# Machine-learning estimates for known or invented materials

formula & symmetry & system & functional & surface formation energy [J/m^2] \\
\hline
RbVO$_{2}$(IO$_{3}$)$_{2}$ & #2 & (100) surface & ML-r2SCAN & 0.21 \\
silver antimony diselenide & #123 & (111) surface & ML-r2SCAN+rVV10 & 0.36 \\